Estimates for ideal, clean interfaces

formula, functional, work of separation W_sep [J/m^2]
BaCu2Se2(101) (Pnma)/BaBr2(001) (Pnma), ML-predicted r2SCAN+rVV10, 0.57